Estimates for ideal, clean interfaces

{"formula": "W (110)–TiO2-terminated SrTiO3 (001) interface", "xc": "ML-estimated r²SCAN+rVV10", "remark": "this method failed a lab check: a work of adhesion's change between two substrates", "ideal work of separation (W_sep) [J m⁻²]": 2.07}
{"formula": "P63/mmc Co(0001) on Pmmn Cu3Sn(001)", "xc": "ML-estimated r²SCAN+rVV10", "separation work [J m⁻²]": 2.94}
{"formula": "hexagonal Cd (0001)/hexagonal BaAg5 (0001) interface", "xc": "ML-estimated r²SCAN+rVV10", "separation work [J m⁻²]": 1.61}
{"formula": "Cd (0001)–CaZrO3 (001) interface", "xc": "ML-estimated r²SCAN+rVV10", "remark": "this method failed a lab check: a work of adhesion's change between two substrates", "ideal work of separation (W_sep) [J m⁻²]": 0.56}
{"formula": "C40 NbGe2 (0001)/SiC (110) (F-43m) interface", "xc": "ML-estimated r²SCAN+rVV10", "remark": "this method failed a lab check: work of separation", "separation work [J m⁻²]": 2.98}
{"formula": "NaCl-type NdTe (100)/trigonal Ag2F (01-11) interface", "xc": "ML-estimated r²SCAN+rVV10", "separation work [J m⁻²]": 1.66}
{"formula": "hexagonal Pt2Si3 (0001)/cubic Rb2SnCl6 (111) interface", "xc": "ML-estimated r²SCAN+rVV10", "remark": "this method failed a lab check: work of separation", "separation work [J m⁻²]": 0.45}
{"formula": "Fd-3m YIr2(100) on P63/mmc NiSb(10-10)", "xc": "ML-estimated r²SCAN+rVV10", "separation work [J m⁻²]": 2.92}
{"formula": "tetragonal ZnSnP2 (110)/orthorhombic Sr2Ta2O7 (010) interface", "xc": "ML-estimated r²SCAN+rVV10", "separation work [J m⁻²]": 0.8}
{"formula": "rutile RuO2 (100)/hexagonal Co (0001) interface", "xc": "ML-estimated r²SCAN+rVV10", "separation work [J m⁻²]": 3.06}
{"formula": "L12 NbIr3 (111)/orthorhombic YSi (010) interface", "xc": "ML-estimated r²SCAN+rVV10", "separation work [J m⁻²]": 3.01}
{"formula": "antiperovskite Ti3InN (111)/cubic Nb3Sn (110) interface", "xc": "ML-estimated r²SCAN+rVV10", "separation work [J m⁻²]": 3.71}
{"formula": "tetragonal TiSb2 (110)/L12 HfIr3 (111) interface", "xc": "ML-estimated r²SCAN+rVV10", "separation work [J m⁻²]": 3.51}
{"formula": "CuAu (101)–WB (110) interface", "xc": "ML-estimated r²SCAN+rVV10", "remark": "this method has passed no lab check, and failed one on pairs that react", "ideal work of separation (W_sep) [J m⁻²]": 2.7}
{"formula": "AuCu3-type TmIn3 (100)/hexagonal Be (0001) interface", "xc": "ML-estimated r²SCAN+rVV10", "separation work [J m⁻²]": 2.16}
{"formula": "cubic CoAl (100)/hexagonal AuSn (10-11) interface", "xc": "ML-estimated r²SCAN+rVV10", "separation work [J m⁻²]": 3.82}
{"formula": "fcc Au (110)/trigonal CdAs2O6 (10-10) interface", "xc": "ML-estimated r²SCAN+rVV10", "remark": "this method failed a lab check: work of separation", "separation work [J m⁻²]": 0.89}
{"formula": "hexagonal Si3N4 (0001)/rhombohedral BiI3 (0001) interface", "xc": "ML-estimated r²SCAN+rVV10", "separation work [J m⁻²]": 0.75}
{"formula": "cubic HfC (100)/monoclinic LaTaO4 (100) interface", "xc": "ML-estimated r²SCAN+rVV10", "remark": "this method failed a lab check: work of separation", "separation work [J m⁻²]": 0.91}
{"formula": "trigonal SrMg2As2 (10-11)/cubic PbTe (111) interface", "xc": "ML-estimated r²SCAN+rVV10", "separation work [J m⁻²]": 0.62}
{"formula": "tetragonal Si3Ge (112) [diamond structure (110)]/cubic TlBr (110) interface", "xc": "ML-estimated r²SCAN+rVV10", "separation work [J m⁻²]": 0.81}
{"formula": "cubic TbHg (110)/orthorhombic Co2Si (100) interface", "xc": "ML-estimated r²SCAN+rVV10", "separation work [J m⁻²]": 3.51}
{"formula": "cubic LuRh2 (110)/cubic PbSe (100) interface", "xc": "ML-estimated r²SCAN+rVV10", "remark": "this method failed a lab check: work of separation", "separation work [J m⁻²]": 1.91}
{"formula": "hexagonal Ti (10-10)/bcc Cr (100) interface", "xc": "ML-estimated r²SCAN+rVV10", "separation work [J m⁻²]": 3.61}
{"formula": "monoclinic Nb2Se3 (10-1)/ferroelectric orthorhombic ZrO2 (100) interface", "xc": "ML-estimated r²SCAN+rVV10", "remark": "this method failed a lab check: work of separation", "separation work [J m⁻²]": 0.39}
{"formula": "rhombohedral RbDyO2 (10-14)/rhombohedral RbTmO2 (10-14) interface", "xc": "ML-estimated r²SCAN+rVV10", "separation work [J m⁻²]": 1.5}
{"formula": "D03 LaMg3 (110)/cubic TaIr3 (100) interface", "xc": "ML-estimated r²SCAN+rVV10", "separation work [J m⁻²]": 3.8}
{"formula": "rhombohedral Sr2NI (10-14)/rhombohedral RbTmO2 (10-14) interface", "xc": "ML-estimated r²SCAN+rVV10", "separation work [J m⁻²]": 0.73}
{"formula": "Cu3Au (111)–LiGaO2 (010) interface", "xc": "ML-estimated r²SCAN+rVV10", "remark": "this method failed a lab check: a work of adhesion's change between two substrates", "ideal work of separation (W_sep) [J m⁻²]": 1.07}
{"formula": "half-Heusler ZrCoBi (110)/rhombohedral RbSmS2 (10-14) interface", "xc": "ML-estimated r²SCAN+rVV10", "separation work [J m⁻²]": 1.09}
{"formula": "zircon-type HfSiO4 (101)/half-Heusler YNiSb (110) interface", "xc": "ML-estimated r²SCAN+rVV10", "separation work [J m⁻²]": 1.57}
{"formula": "P-421c Pd4S(100) on R-3c Ga2O3(0001)", "xc": "ML-estimated r²SCAN+rVV10", "remark": "this method failed a lab check: work of separation", "separation work [J m⁻²]": 1.54}